Estimates, from a fitted model

B0.3189Zn10.3111Co2.34 (room temperature) — ML-estimated modulus of rigidity: 59 GPa

SnCe is associated with an ML-estimated polycrystalline shear modulus of 29.8 gigapascals.